According to ML-HSE06, the H interstitial in YSc3Se6 (No. 11) (remark: further charges may be stable) has a (1+/0) CTL above the VBM of 1.1 eV.
According to ML-r²SCAN with HSE06 band edges, Sb on N's site in NdAl3N4 (P-43m) (remark: further charges may be stable; 4f levels left out) has a (1+/0) CTL above the VBM of 1.4 eV.
According to ML-r²SCAN with HSE06 band edges, a Ti vacancy in ordered Hf0.5Ti0.5O2 (No. 65) (remark: further charges may be stable) has a (1+/0) CTL above the VBM of 0.8 eV.
At the ML-DD-RSH-CAM level, interstitial Cs in Cs2PdF6 (Fm-3m) (remark: further charges may be stable) shows a (1+/0) CTL above the VBM of 6.1 eV.
According to ML-r²SCAN+rVV10 with HSE06 band edges, La on Ba's site in Ba3Sr3Sb2N2 (P63/mmc) (remark: further charges may be stable) has a (1+/0) CTL above the VBM of 1.4 eV.
At the ML-DD-RSH-CAM level, a K atom occupying a Ba lattice site in BaYCuTe3 (No. 63) (remark: further charges may be stable) shows a (1+/0) CTL above the VBM of 0.0 eV.
At the ML-DD-RSH-CAM level, N vacancy in C9H12N8 (P-1) (remark: further charges may be stable) shows a (1+/0) CTL above the VBM of 2.5 eV.
According to ML-r²SCAN with HSE06 band edges, a S atom occupying a P lattice site in Zn7P10 (No. 43) (remark: further charges may be stable) has a (1+/0) CTL above the VBM of 2.1 eV.
According to ML-HSE06, B on Si's site in Ag2HgSiSe4 (Pc) (remark: further charges may be stable) has a (1+/0) CTL above the VBM of 0.1 eV.
According to ML-DD-RSH-CAM, a Si atom occupying a Fe lattice site in Li4Fe3GaO8 (No. 166) (remark: further charges may be stable) has a (1+/0) CTL above the VBM of 3.9 eV.
At the ML-r²SCAN with HSE06 band edges level, a F atom occupying an O lattice site in Lu6WO12 (No. 148) (remark: further charges may be stable) shows a (1+/0) CTL above the VBM of 3.5 eV.
According to ML-r²SCAN+rVV10 with HSE06 band edges, a Br atom occupying a S lattice site in Na2PbS2 (No. 15) (remark: further charges may be stable) has a (1+/0) CTL above the VBM of 2.1 eV.
According to ML-r²SCAN+rVV10 with HSE06 band edges, a Rh atom occupying a Mg lattice site in MgSnAs2 (No. 122) (remark: further charges may be stable) has a (1+/0) CTL above the VBM of 0.5 eV.
According to ML-HSE06, a La atom occupying a Sr lattice site in Sr2Y2S5 (No. 12) (remark: further charges may be stable) has a (1+/0) CTL above the VBM of 2.9 eV.
According to ML-DD-RSH-CAM, an O vacancy in ZnSnP4O12 (No. 15) (remark: further charges may be stable) has a (1+/0) CTL above the VBM of 2.7 eV.
According to ML-r²SCAN+rVV10 with HSE06 band edges, Cl on O's site in PdSeO3 (P21/m) (remark: further charges may be stable) has a (1+/0) CTL above the VBM of 1.2 eV.
According to ML-DD-RSH-CAM, a Tm atom occupying a Ca lattice site in CaMgO2 (calcium magnesium dioxide) (No. 152) (remark: further charges may be stable; 4f levels left out) has a (1+/0) CTL above the VBM of 6.8 eV.
According to ML-r²SCAN with HSE06 band edges, a Ce atom occupying a Zn lattice site in ordered Zn0.25Mg0.75S (No. 215) (remark: further charges may be stable) has a (1+/0) CTL above the VBM of 3.8 eV.
According to ML-r²SCAN with HSE06 band edges, a Ti atom occupying an In lattice site in LaIn2Ag3O6 (No. 15) (remark: further charges may be stable) has a (1+/0) CTL above the VBM of 2.0 eV.
At the ML-r²SCAN with HSE06 band edges level, interstitial O in GeSb12O20 (No. 197) (remark: further charges may be stable) shows a (1+/0) CTL above the VBM of 0.8 eV.
According to ML-HSE06, a F atom occupying an O lattice site in Ba3Y4O9 (No. 166) (remark: further charges may be stable) has a (1+/0) CTL above the VBM of 4.7 eV.
At the ML-HSE06 level, W on Ta's site in AgTaO3 (R-3c) (remark: further charges may be stable) shows a (1+/0) CTL above the VBM of 2.9 eV.
According to ML-r²SCAN with HSE06 band edges, a F vacancy in YF3 (yttrium(III) fluoride) (No. 221) (remark: further charges may be stable) has a (1+/0) CTL above the VBM of 7.3 eV.
At the ML-r²SCAN+rVV10 with HSE06 band edges level, a Si atom occupying a Ga lattice site in GaP (gallium monophosphide) (No. 216) (remark: further charges may be stable) shows a (1+/0) CTL above the VBM of 2.2 eV.
At the ML-HSE06 level, a N atom occupying a C lattice site in ordered Ge0.125Si0.875C (No. 216) (remark: further charges may be stable) shows a (1+/0) CTL above the VBM of 2.3 eV.
At the ML-DD-RSH-CAM level, a B atom occupying an Al lattice site in ordered In0.5Al0.5As (No. 115) (remark: further charges may be stable) shows a (1+/0) CTL above the VBM of 0.0 eV.
According to ML-HSE06, a Cl atom occupying an O lattice site in SrSnO3 (strontium tin oxide) (No. 140) (remark: further charges may be stable) has a (1+/0) CTL above the VBM of 3.5 eV.
According to ML-DD-RSH-CAM, a Se atom occupying a Sb lattice site in SbAsO4 (No. 11) (remark: further charges may be stable) has a (1+/0) CTL above the VBM of 3.1 eV.
At the ML-HSE06 level, an In atom occupying a Cd lattice site in CdBeS2 (No. 33) (remark: further charges may be stable) shows a (1+/0) CTL above the VBM of 3.0 eV.
At the ML-r²SCAN with HSE06 band edges level, interstitial O in Ca5Mo5S8O12 (No. 12) (remark: further charges may be stable) shows a (1+/0) CTL above the VBM of 0.5 eV.
According to ML-HSE06, interstitial Se in ordered Zn0.75Mg0.25Se (No. 215) (remark: further charges may be stable) has a (1+/0) CTL above the VBM of 0.4 eV.
According to ML-HSE06, a F atom occupying a Se lattice site in ordered Sn0.75Ge0.25Se (No. 6) (remark: further charges may be stable) has a (1+/0) CTL above the VBM of 1.0 eV.